Estimated by a model fitted to DFT

[estimated HSE06] crystalline InGaZnO4, with Ga and Zn ordered in rows, Hf on In's site next to W on Zn's site (remark: shallow levels aren't counted): position of the +3/+2 level above the VBM = 2.5 eV
[ML-estimated HSE06] sapphire (Al2O3), Lu replacing an Al atom next to Na in place of one Al atom: complex binding energy for total charge -1 = 0.39 eV
[ML-estimated HSE06] silicon, silicon vacancy beside a Ge_Si substitution (remark: shallow levels aren't counted): -1/-2 level relative to the VBM = 1.04 eV
[surrogate HSE06] hexagonal La2O3, Al on the La site next to a Ni interstitial (remark: shallow levels aren't counted): thermodynamic charge transition level (+3/+2) from the valence band = 1.04 eV
[ML-HSE06] MgO in Fm-3m, aluminum substituting for magnesium next to an iron atom occupying a magnesium site: neutral-state association energy = 1.04 eV
[ML-predicted HSE06] rutile SnO2, Al on the Sn sublattice as a nearest neighbour of the S-on-O substitution: complex binding energy, Al_Sn(-1) + S_O(+6) → Al_Sn–S_O(+5) = 3.7 eV
[ML-HSE06] hexagonal GaN, nearest-neighbour pair of one H atom in an interstitial position and Br substituting for N (remark: shallow levels aren't counted): transition level above valence band (+3/+1) = 1.58 eV
[ML-estimated HSE06] β-Ga2O3, Al replacing a Ga atom next to a Mo_Ga substitution: neutral-state association energy = -0.01 eV
[ML-HSE06] 4H-SiC, Sb-on-C substitution directly beside substitutional Au on the Si site: binding energy (positive if they attract) (Fermi level at mid-gap) = 1.64 eV
[surrogate HSE06] monoclinic HfO2, Cd_Hf-Nb_Hf pair (remark: shallow levels aren't counted): thermodynamic charge transition level (-1/-2) from the valence band = 4.27 eV
[ML-estimated HSE06] rutile GeO2, complex of La occupying one Ge site and substitutional Nb on the Ge site at nearest-neighbour separation: fixed-charge binding energy for La_Ge(+1) + Nb_Ge(+1) → La_Ge–Nb_Ge(+2) = 0.18 eV
[ML-estimated HSE06] zinc-blende GaAs, Al_Ga-Si_Ga complex: binding energy (Fermi level at mid-gap) = -0.02 eV
[surrogate HSE06] zinc-blende GaP, Cl on the P sublattice with the Ni_i defect as its nearest neighbour (remark: shallow levels aren't counted): thermodynamic +1/0 level above the valence band = 1.49 eV
[estimated HSE06] wurtzite ZnO in P63mc, Cu atom at an interstitial site beside a Zn vacancy: binding energy for E_F pinned at mid-gap = 3.29 eV
[ML-predicted r2SCAN] ZrO2, interstitially diffusing He carrying total charge 0, tetragonal: migration enthalpy = 1.22 eV
[ML-estimated HSE06] zircon-type HfSiO4, Zr_Si substitutional defect as a nearest neighbour of one Ag atom in place of a host Si atom (remark: shallow levels aren't counted): E(0/-1) − E_VBM = 1.3 eV
[estimated HSE06] zircon, ZrSiO4, extra K atom between lattice sites with one Na atom in place of a host Zr atom as its nearest neighbour: neutral complex dissociation energy = 6.7 eV
[ML-HSE06] ZB InP, first-neighbour pair formed by F at an interstitial site and substitutional N on the P site: pair binding energy for a Fermi level at mid-gap = 0.31 eV
[ML-predicted r2SCAN] Y3Al5O12, interstitial Cr atoms [+1], garnet: hopping barrier for long-range diffusion = 0.74 eV
[ML-r2SCAN] SiGe, ordered as zinc blende (the real alloy is random), Ni on interstitial sites in the +1 charge state: migration energy = 0.28 eV
[ML-HSE06] c-In2O3, aluminum replacing an indium atom next to strontium replacing an indium atom: fixed-charge binding energy (q = -1) = 0.18 eV
[estimated HSE06] germanium, Mn_i defect paired with B at a site normally held by Ge at nearest-neighbour distance: binding energy at E_F = mid-gap = 0.58 eV
[surrogate HSE06] anatase TiO2 in I41/amd, Cl atom at an interstitial site beside Ti replacing an O atom: pair binding energy (Ti_O(+1) + Cl_i(-1) → Ti_O–Cl_i(0)) = 1.09 eV
[ML-predicted HSE06] bulk 2H-MoS2, Al_int(+3): migration enthalpy = 1.21 eV